| compound | space group | functional | effective mass of electrons [m_e] |
|---|---|---|---|
| LaCe2Tl3Te4Se2 | R-3m | ML-r2SCAN+rVV10 | 9.4 |
| KNaGdNbO5 | P4/nmm | ML-r2SCAN meta-GGA | 0.94 |
| Ac2CaTiS6 | C2/m | ML-r2SCAN meta-GGA | 1.40 |
| Sr3BiAs | P21/c | ML-r2SCAN+rVV10 | 0.156 |
| Cu3ZnBeO5 | Pmna | ML-r2SCAN+U | 3.5 |
| Sr5Nb3O12F | P-1 | ML-r2SCAN meta-GGA | 2.9 |
| Ca2YNbO6 | P21/c | ML-r2SCAN meta-GGA | 1.08 |
| FrLi2LaSb2 | P-3m1 | ML-r2SCAN+rVV10 | 0.56 |